# Machine-learning estimates for possibly hypothetical materials (not simulated directly)

Compound & Space group & Case & Method & Remark & Trap level E_t − E_v (0/+1) [eV] \\
\hline
LaSc₃Cu₄O₁₀ & P4̄2₁c, No. 114 & point defect Co(Cu) & ML-r2SCAN with HSE06 band edges & further charges may be stable & 1.55 \\
Sc₂O₂Te & P2₁/m, No. 11 & point defect v(O) & ML-r2SCAN with HSE06 band edges & further charges may be stable & 1.08 \\
C₅H₁₀BrN₃O & P1̄, No. 2 & substitutional vanadium impurity at the H site & ML-HSE06 hybrid DFT & further charges may be stable & 2.51 \\
Al₄GeO₈ & Pnma, No. 62 & point defect v(Al) & ML-HSE06 hybrid DFT & further charges may be stable & 0.95 \\
MgZrN₂ & Pna2₁, No. 33 & point defect Co(Mg) & ML-r2SCAN with HSE06 band edges & further charges may be stable & 1.27 \\
Zn₂InSbN₄ & Pmn2₁, No. 31 & point defect Sn(In) & ML-r2SCAN with HSE06 band edges & further charges may be stable & 1.32 \\
Sr₂Ge₂Se₅ & P2₁/c, No. 14 & point defect P(Se) & ML-r2SCAN+rVV10 with HSE06 band edges & further charges may be stable & 0.68 \\
AgAlSe₂ & I4̄2d, No. 122 & point defect F(Se) & ML-HSE06 hybrid DFT & further charges may be stable & 1.76 \\